Estimates, from a fitted model

Columns: ML-estimated Debye temperature [kelvins]; ML-estimated highest optical phonon frequency [cm^-1]
TiMn6Si6 | 690, 480
TmSeF | 270, 350
tetragonal BiLaAsO [P4/nmm] | 210, 410
LaRu4Se12 | 290, 280
As4O7 | 250, 910
V2Rb3Cl9 | 180, 360
WNa6Se4 | 210, 270
Ta0.96Nb0.04 | 260, 190
RhInY | 240, 200
MnH4In6N6 | 320, 1600
Au0.9Co0.1 | 170, 160
Na3H6Ir | 330, 1800
TlP2 | 190, 470
Sn2Ba2Sb3P | 190, 290
AlMg | 410, 300
PdSiV | 420, 400
HoLa3Sb5 | 230, 170
LaNi2PSn | 330, 310
cubic Co4LaSi12 [Im-3] | 600, 460
CaCs4P2 | 130, 270
NaHoSe2 | 250, 190
AlRb6ClO4 | 210, 590
OCu3 | 290, 530
BaMn2Se2O | 230, 460
BaMnF6 | 290, 610
AlCoNi2 | 440, 330
KMg0.94Zn0.06Bi | 210, 250
tetragonal NdGe2Pd2 [P4/nmm] | 280, 240
tetragonal Sr2Fe2MnS2O2 [I4/mmm] | 300, 530
Fe2La | 220, 240
NaFeSe2O6 | 330, 870
RuTi3 | 390, 300